Machine-learning estimates, not calculations

crystal  functional  separation work [J/m2]
thorium mononitride (100) [Fm-3m] grown on Nb21S8(110) [I4/m]  estimated r²SCAN+rVV10  2.53